Values estimated by a neural network (not first-principles results)

Within ML-DFT (r2SCAN), ordered Mg0.75Zn0.25Se2 [P1] is found to have an electronic permittivity of 6.90. CsCdAsS3 [P21/c] was studied in ML-hybrid DFT (HSE06), where its electronic permittivity equals 4.36.